Estimates, from a fitted model

For each compound: ML-estimated band gap [electron-volts]; ML-estimated average volume per atom [Å³ per atom]
Zn8Tl3La3Br6O11 | 3.66 19.89
RbSc(SO3)2 (P63mc) | 5.50 15.84
InCdMnS3 | 2.10 23.2
Br2MnO6 | 2.60 15.12
La1.49Ti0.51O2.28N0.66 | 2.16 14.66
PbCdKO3Cl | 2.97 19.58
MnSbSe3 | 0.93 24.6
In3KTe5 | 1.44 36.1
Cr3P2O2I8 | 1.25 30.4
Rb0.92Cs0.08Te | 1.49 44.0
Ba2V4W0.75Te2.25O18 | 2.53 14.39
Tl0.7Rb0.3CeSe2 | 1.73 31.0
CuRh0.95Nd0.05O2 | 1.97 11.80
SrSiHgS4 | 3.23 23.9
EuKCl3 | 3.09 30.8
Ba2V1.4P0.6O7 | 3.21 15.67